Properties predicted by machine learning for known or invented materials (not first-principles results)

Formula	Functional	Remark	Result
4H-SiC channel with an a-Zn2Ga2O5 dielectric	ML-r2SCAN with hybrid band edges	a learned potential made the glass; this method failed a lab check	conduction band discontinuity (Zn2Ga2O5 relative to 4H-SiC) -1.35 eV
GaN channel with an a-Ba0.5Nb0.5O1.27N0.32 dielectric	ML-r2SCAN with hybrid band edges	a learned potential made the glass; this method failed a lab check	conduction band discontinuity (Ba0.5Nb0.5O1.27N0.32 relative to GaN) 1.38 eV
GaN channel with an a-Ge0.9Al0.1O1.95 dielectric	ML-r2SCAN with hybrid band edges	a learned potential made the glass; this method failed a lab check	conduction band discontinuity (Ge0.9Al0.1O1.95 relative to GaN) 1.10 eV
amorphous Sc0.8Al0.2O1.5 on 4H-SiC	ML-r2SCAN with hybrid band edges	a learned potential made the glass; this method failed a lab check	conduction band discontinuity (Sc0.8Al0.2O1.5 relative to 4H-SiC) 0.80 eV
InGaAs2 channel with an a-Zr0.9Pr0.1O1.95 dielectric	ML-r2SCAN with hybrid band edges	a learned potential made the glass; this method failed a lab check; 4f levels left out	conduction band discontinuity (Zr0.9Pr0.1O1.95 relative to InGaAs2) 2.38 eV
GaN channel with an a-Zr0.6Ge0.4O2 dielectric	ML-r2SCAN with hybrid band edges	a learned potential made the glass; this method failed a lab check	conduction band discontinuity (Zr0.6Ge0.4O2 relative to GaN) 1.58 eV
4H-SiC channel with an a-Ti0.9In0.1O1.9 dielectric	ML-r2SCAN with hybrid band edges	a learned potential made the glass; this method failed a lab check	conduction band discontinuity (Ti0.9In0.1O1.9 relative to 4H-SiC) -0.45 eV
1L-MoS2 channel with an a-In0.5Sr0.5O1.07N0.12 dielectric	ML-r2SCAN with hybrid band edges	a learned potential made the glass; this method failed a lab check	conduction band discontinuity (In0.5Sr0.5O1.07N0.12 relative to MoS2) 1.40 eV
1L-MoS2 channel with an a-PScO4 dielectric	ML-r2SCAN with hybrid band edges	a learned potential made the glass; this method failed a lab check	conduction band discontinuity (PScO4 relative to MoS2) 2.77 eV
4H-SiC channel with an a-Ho2Zn2O5 dielectric	ML-r2SCAN with hybrid band edges	a learned potential made the glass; this method failed a lab check; 4f levels left out	conduction band discontinuity (Ho2Zn2O5 relative to 4H-SiC) -0.92 eV
1L-MoS2 channel with an a-B0.7Si0.3O1.65 dielectric	ML-r2SCAN with hybrid band edges	a learned potential made the glass; this method failed a lab check	conduction band discontinuity (B0.7Si0.3O1.65 relative to MoS2) 3.63 eV
1L-WS2 channel with an a-Al2Mg2O5 dielectric	ML-r2SCAN with hybrid band edges	a learned potential made the glass; this method failed a lab check	conduction band discontinuity (Al2Mg2O5 relative to WS2) 2.49 eV
GaN channel with an a-B0.7Y0.3O1.5 dielectric	ML-r2SCAN with hybrid band edges	a learned potential made the glass; this method failed a lab check	conduction band discontinuity (B0.7Y0.3O1.5 relative to GaN) 3.38 eV
amorphous Sm0.9Ta0.1O1.6 on monolayer WS2	ML-r2SCAN with hybrid band edges	a learned potential made the glass; this method failed a lab check; 4f levels left out	conduction band discontinuity (Sm0.9Ta0.1O1.6 relative to WS2) 2.97 eV
1L-WSe2 channel with an a-PrYO3 dielectric	ML-r2SCAN with hybrid band edges	a learned potential made the glass; this method failed a lab check; 4f levels left out	conduction band discontinuity (PrYO3 relative to WSe2) 2.87 eV
amorphous Ge0.9Sc0.1O1.95 on GaN	ML-r2SCAN with hybrid band edges	a learned potential made the glass; this method failed a lab check	conduction band discontinuity (Ge0.9Sc0.1O1.95 relative to GaN) 1.05 eV
GaN channel with an a-Si0.6B0.4O1.8 dielectric	ML-r2SCAN with hybrid band edges	a learned potential made the glass; this method failed a lab check	conduction band discontinuity (Si0.6B0.4O1.8 relative to GaN) 4.38 eV
Ge channel with an a-Y2O3 dielectric	ML-r2SCAN with hybrid band edges	a learned potential made the glass; this method failed a lab check	conduction band discontinuity (Y2O3 relative to Ge) 2.40 eV
1L-WS2 channel with an a-Zr0.6Pr0.4O1.8 dielectric	ML-r2SCAN with hybrid band edges	a learned potential made the glass; this method failed a lab check; 4f levels left out	conduction band discontinuity (Zr0.6Pr0.4O1.8 relative to WS2) 2.64 eV
Ge channel with an a-Y0.6Er0.4O1.5 dielectric	ML-r2SCAN with hybrid band edges	a learned potential made the glass; this method failed a lab check; 4f levels left out	conduction band discontinuity (Y0.6Er0.4O1.5 relative to Ge) 2.52 eV
SiGe channel with an a-Sc0.7Hf0.3ON0.43 dielectric	ML-r2SCAN with hybrid band edges	a learned potential made the glass; this method failed a lab check	conduction band discontinuity (Sc0.7Hf0.3O1N0.43 relative to SiGe) 1.50 eV
GaN channel with an a-Al0.8Ga0.2O0.91N0.39 dielectric	ML-r2SCAN with hybrid band edges	a learned potential made the glass; this method failed a lab check	conduction band discontinuity (Al0.8Ga0.2O0.91N0.39 relative to GaN) 1.53 eV
4H-SiC channel with an a-Si0.9Ti0.1O1.71P0.19 dielectric	ML-r2SCAN with hybrid band edges	a learned potential made the glass; this method failed a lab check	conduction band discontinuity (Si0.9Ti0.1O1.71P0.19 relative to 4H-SiC) 2.46 eV
amorphous Zr0.9Ga0.1O1.95 on GaN	ML-r2SCAN with hybrid band edges	a learned potential made the glass; this method failed a lab check	conduction band discontinuity (Zr0.9Ga0.1O1.95 relative to GaN) 1.36 eV